amorphous Hf79Mo16Ta5 oxide | ML-DFT-r2SCAN (remark: a learned potential made the glass) | dielectric constant κ (static) 18.4
melt-quenched amorphous SnO<sub>2</sub>-Al<sub>2</sub>O<sub>3</sub>-Ta<sub>2</sub>O<sub>5</sub> (molar ratio 73.4:17.7:8.9) | ML-DFT-r2SCAN (remark: a learned potential made the glass) | dielectric constant κ (static) 13.7
amorphous Co68Al32 oxynitride with 90% N | ML-DFT-r2SCAN (remark: a learned potential made the glass) | dielectric constant κ (static) 15.1
amorphous Si42La41Fe17 oxide | ML-DFT-r2SCAN (remark: a learned potential made the glass) | dielectric constant κ (static) 13.9
melt-quenched amorphous Te<sub>52</sub>In<sub>36</sub>Ge<sub>12</sub> | ML-DFT-r2SCAN (remark: a learned potential made the glass) | dielectric constant κ (static) 23.8
amorphous Fe68Hf32 oxide | ML-DFT-r2SCAN (remark: a learned potential made the glass) | dielectric constant κ (static) 17.0
melt-quenched amorphous SiO<sub>2</sub>-doped GeO<sub>2</sub> (11 mol% SiO<sub>2</sub>) | ML-DFT-r2SCAN (remark: a learned potential made the glass) | dielectric constant κ (static) 5.37
melt-quenched amorphous Se<sub>85</sub>P<sub>15</sub> | ML-DFT-r2SCAN (remark: a learned potential made the glass) | dielectric constant κ (static) 9.4